crystal, space group, system, method, remark, result
SrMg, No. 221, -, ML-r2SCAN, -, resistivity at 300 K 16 μΩ cm
Bi8ReAs7S24, P1, "As on Re's site, in the growth that favours it most", ML-r²SCAN+rVV10 with HSE06 band edges, further charges may be stable, formation energy with Fermi level in mid gap 0.2 eV
a-Si25.8B7.3Al1.7O65.2, -, -, ML-r2SCAN, a learned potential made the glass, static dielectric constant 3.8
GeS2 (germanium disulfide), No. 14, point defect Sn_Ge, ML-HSE06, further charges may be stable, transition level above valence band (+1/0) 0.3 eV